Estimated by a model fitted to DFT

{"formula": "TlBiS2(10-14) covered by CuInTe2(110)", "xc": "ML-r2SCAN+rVV10", "work of separation [J/m²]": 0.5}
{"formula": "Hf3AlN(001) covered by ZrAl3(001)", "xc": "ML-r2SCAN+rVV10", "work of separation [J/m²]": 3.06}
{"formula": "Fm-3m Pb(111) on P63/mcm Hf5Ge3(0001)", "xc": "ML-r2SCAN+rVV10", "work of separation [J/m²]": 2.07}
{"formula": "TiB2(10-12) covered by FeAl6(100)", "xc": "ML-r2SCAN+rVV10", "work of separation [J/m²]": 3.39}
{"formula": "TaC(100) covered by PdCoO2(0001)", "xc": "ML-r2SCAN+rVV10", "work of separation [J/m²]": 3.96}
{"formula": "R-3m Al4C3(0001) on R-3 MgPSe3(0001)", "xc": "ML-r2SCAN+rVV10", "work of separation [J/m²]": 0.37}
{"formula": "NaMgF3(101) covered by AlP(100)", "xc": "ML-r2SCAN+rVV10", "work of separation [J/m²]": 1.18}
{"formula": "Fm-3m PbS(100) on I4/mmm Rb2CaH4(001)", "xc": "ML-r2SCAN+rVV10", "work of separation [J/m²]": 0.26}